# Properties predicted by machine learning for materials that may not exist (not calculations)

We ran ML-r²SCAN on Au2SrGe (space group #63) and found that its K_0 is 66 GPa.

When PuK3P2S8 (space group #14) is calculated with ML-r²SCAN (remark: without LO-TO splitting), the highest-frequency Γ mode without LO–TO splitting is 598 cm^-1.